Machine-learning estimates, not calculations

crystal  symmetry  case  functional  remark  result
sapphire (Al₂O₃)  -  Ta–Zr defect pair (Ta_Al–Zr_Al)  ML-estimated HSE06 hybrid DFT  shallow levels aren't counted  ε(2+/3+) − E_v 4.01 eV
ceria (CeO₂)  -  Sr–vacancy defect pair (Sr_Ce–V_O)  surrogate HSE06 hybrid DFT  shallow levels aren't counted  acceptor ionization energy (-/0) 3.14 eV
wurtzite GaN  P6₃mc  Na–vacancy defect pair (Na_Ga–V_N)  ML-predicted HSE06 hybrid DFT  -  E_b for (Na_Ga–V_N)[+] from Na_Ga[0] + V_N[+] (energy cost of separating the pair) 3.04 eV
hexagonal GeO₂  -  S–S defect pair (S_O–S_O)  ML-estimated HSE06 hybrid DFT  -  E_b for (S_O–S_O)[0] from S_O[0] + S_O[0] (energy cost of separating the pair) 0.17 eV
HfZrO₄  Pc  vacancy–K defect pair (V_Hf–Kᵢ), compositionally ordered alloy  ML-HSE06 hybrid DFT  shallow levels aren't counted  acceptor ionization energy (-/0) 1.51 eV
hexagonal La₂O₃  -  P–Be defect pair (P_O–Beᵢ)  ML-predicted HSE06 hybrid DFT  -  E_b for neutral defects (energy cost of separating the pair) 1.13 eV
fluorite CaF₂  -  Mn–O defect pair (Mn_Ca–O_F)  ML-predicted HSE06 hybrid DFT  -  E_b for (Mn_Ca–O_F)[0] from Mn_Ca[0] + O_F[0] (energy cost of separating the pair) 0.96 eV
4H-SiC  P6₃mc  C–Ti defect pair (C_Si–Ti_Si)  ML-estimated HSE06 hybrid DFT  -  E_b for (C_Si–Ti_Si)[0] from C_Si[0] + Ti_Si[0] (energy cost of separating the pair) 0.07 eV
rutile SnO₂  -  Mo–Si defect pair (Mo_Sn–Si_Sn)  surrogate HSE06 hybrid DFT  -  E_b for (Mo_Sn–Si_Sn)[+] from Mo_Sn[+] + Si_Sn[0] (energy cost of separating the pair) 0.23 eV
baddeleyite-type HfO₂  -  Ti–Co defect pair (Ti_Hf–Coᵢ)  ML-predicted HSE06 hybrid DFT  -  E_b for E_F at the CBM (energy cost of separating the pair) 0.04 eV
bixbyite In2O3  Ia-3  Na on In's site next to interstitial F  ML-estimated HSE06 hybrid DFT  -  E_b for E_F at the CBM (energy cost of separating the pair) -0.39 eV
zincblende ZnTe  -  As–C defect pair (As_Te–Cᵢ)  ML-predicted HSE06 hybrid DFT  -  E_b for E_F at the CBM (energy cost of separating the pair) -0.44 eV
α-quartz SiO₂  P3₂21  C incorporated on the O sublattice next to vanadium in an interstitial position  estimated HSE06 hybrid DFT  shallow levels aren't counted  ε(2+/3+) − E_v 0.39 eV
tetragonal SrTiO3  I4/mcm  Mg on Ti's site next to Zn on Ti's site  surrogate HSE06 hybrid DFT  shallow levels aren't counted  ε(2-/0) − E_v 0.86 eV
wurtzite AlN  P63mc  Sn on Al's site next to a vacancy of Al  ML-estimated HSE06 hybrid DFT  shallow levels aren't counted  ε(+/2+) − E_v 0.22 eV
wurtzite ZnO  P6₃mc  In–Mo defect pair (In_Zn–Mo_Zn)  ML-estimated HSE06 hybrid DFT  -  E_b for neutral defects (energy cost of separating the pair) -0.18 eV
cubic diamond (C)  -  Mg–Mn defect pair (Mg_C–Mnᵢ)  estimated HSE06 hybrid DFT  -  E_b for neutral defects (energy cost of separating the pair) 6.69 eV
YF3  Pnma  Cu migration by the interstitial mechanism, orthorhombic, charge +2  surrogate r2SCAN meta-GGA  -  migration barrier 1.47 eV
cubic GaAs  -  Ge–vacancy defect pair (Ge_Ga–V_Ga)  ML-estimated HSE06 hybrid DFT  shallow levels aren't counted  ε(2-/-) − E_v 0.45 eV
β-Si₃N₄  -  S–Zr defect pair (S_N–Zr_Si)  ML-predicted HSE06 hybrid DFT  shallow levels aren't counted  ε(3-/2-) − E_v 5.46 eV
WC-type TaN  P-6m2  diffusion of the Sn_Ta-V_Ta complex  surrogate r2SCAN meta-GGA  -  migration barrier 3.58 eV
β-Ga₂O₃  -  Li–vacancy defect pair (Li_Ga–V_Ga)  ML-estimated HSE06 hybrid DFT  -  E_b for neutral defects (energy cost of separating the pair) 1.56 eV
zincblende AlAs  -  N–Si defect pair (N_As–Si_Al)  ML-HSE06 hybrid DFT  -  E_b for (N_As–Si_Al)[+] from N_As[0] + Si_Al[+] (energy cost of separating the pair) -0.12 eV
diamond-cubic Ge  Fd-3m  vacancy of Ge next to interstitial Cu  surrogate HSE06 hybrid DFT  -  E_b for (V_Ge–Cuᵢ)[0] from V_Ge[-] + Cuᵢ[+] (energy cost of separating the pair) 1.17 eV